Machine-learning estimates (not first-principles results).

| Compound | Space group | Case | Method | Surface energy [J/m2] |
|---|---|---|---|---|
| RbNb2PS10 | Pc, No. 7 | (0 1 0) face | ML-r2SCAN+rVV10 | 0.2 |